PtPb4 on GaSb(001) was studied in ML-r2SCAN with HSE06 band edges (remark: this method failed a lab check), where its barrier height Φ_Bn equals 0.45 eV.
Within ML-r2SCAN with HSE06 band edges, the Zr/N-terminated diamond(111) interface (remark: this method failed a lab check) is found to have a barrier height Φ_Bn of 3.46 eV.